Values estimated by a neural network for known or invented materials

ML-r²SCAN+rVV10 with HSE06 band edges run on RbHoO2 (0001) deposited on Cu2ZnGeSe4 (101) (remark: 4f levels left out) finished: valence band offset ΔEv (positive if lower in Cu2ZnGeSe4) = 0.0 eV
ML-r²SCAN+U run on CeCsF5 (No. 14), (0 1 0)-oriented surface, from the bulk band edges finished: ionization energy = 8.0 eV